Machine-learning estimates, not calculations

According to ML-HSE06, the nearest-neighbour configuration of the Ti_Si substitutional defect and the N-on-Si substitution in 3C-SiC (F-43m) (remark: shallow levels aren't counted) has a location of ε(+1/0) above the valence band edge of 1.89 eV.

According to ML-estimated HSE06, a Co atom at an interstitial site beside substitutional Al on the Zr sublattice in HfZrO4 (Pc) (an ordered alloy) has a binding energy with the Fermi level at the conduction band's bottom of 0.33 eV.

According to estimated HSE06, a complex of P occupying one Al site and one Sc atom in place of a host Al atom at nearest-neighbour separation in wurtzite AlN (remark: shallow levels aren't counted) has a ε(0/-2) referenced to the valence band edge of 4.88 eV.

According to ML-estimated HSE06, a Cr atom at an interstitial site paired with a K atom at an interstitial site in monoclinic HfO2 has a binding energy (positive if they attract) (between neutral defects) of 1.2 eV.

At the estimated HSE06 level, Ni at an interstitial site next to an empty Al lattice site in α-Al2O3 (R-3c) (remark: shallow levels aren't counted) shows a +1/0 level, VBM-referenced of 1.65 eV.

According to surrogate HSE06, one Ge atom in place of a host Ga atom directly beside interstitial K in beta-Ga2O3 (C2/m) has a fixed-charge binding energy (q = 0) of -0.17 eV.